Estimates for ideal, clean interfaces

ML-estimated r2SCAN+rVV10 predicts that Pm-3m Cu3Au (100) on C2/m NbTe2 (10-1) has a work of separation of 1.3 J/m².
ML-estimated r2SCAN+rVV10 predicts that I4/mmm In (001) on P4/mbm KAlF4 (001) (remark: this method failed a lab check: work of separation) has a work of separation of 0.2 J/m².
ML-estimated r2SCAN+rVV10 predicts that P6322 Ni3N(11-21) on Pmmn Ag3Sn(021) has a work of separation of 2.4 J/m².
ML-estimated r2SCAN+rVV10 gives P6/mmm VB2 (10-12) on Pnma Nb2C (201) a work of separation of 4.3 J/m².
ML-estimated r2SCAN+rVV10 gives Pnnm CuSe2(010) on Cmc21 Bi2SiO5(100) (remark: this method failed a lab check: work of separation) a work of separation of 0.4 J/m².
ML-estimated r2SCAN+rVV10 gives P6/mmm NbAu2(10-11) on Fm-3m Na2Se(110) (remark: this method failed a lab check: work of separation) a work of separation of 1.2 J/m².
ML-estimated r2SCAN+rVV10 predicts that Pm-3m SrMg (100) on P-6m2 MoC (10-10) has a work of separation of 2.7 J/m².
ML-estimated r2SCAN+rVV10 predicts that P6/mmm ThIr5 (0001) on Pm-3m VRh3 (100) has a work of separation of 5.8 J/m².
ML-estimated r2SCAN+rVV10 predicts that Fm-3m Cu (100) on Fd-3m HfW2 (111) has a work of separation of 4.2 J/m².
ML-estimated r2SCAN+rVV10 gives Fm-3m CrN (100) on Pnma BaCu2S2 (001) a work of separation of 1.3 J/m².
ML-estimated r2SCAN+rVV10 gives P42/mnm MgF2 (100) on R-3m TlSbTe2 (0001) a work of separation of 0.2 J/m².
ML-estimated r2SCAN+rVV10 gives P4/mmm TaRu (101) on P63/m Ti3Se4 (10-10) a work of separation of 1.8 J/m².
ML-estimated r2SCAN+rVV10 gives R-3 Mo3Te4(10-11) on Fm-3m RbBr(110) (remark: this method failed a lab check: work of separation) a work of separation of 0.4 J/m².
ML-estimated r2SCAN+rVV10 gives Fm-3m LaH2 (111) on R-3m RbDyO2 (10-14) (remark: this method failed a lab check: work of separation) a work of separation of 0.9 J/m².
ML-estimated r2SCAN+rVV10 gives I4/mmm Mn2Au (001) on P6222 TaGe2 (0001) a work of separation of 3.1 J/m².
ML-estimated r2SCAN+rVV10 predicts that P-4m2 AlInAs2 (001) [zincblende (100)] on Pnma Sb2Se3 (101) has a work of separation of 0.5 J/m².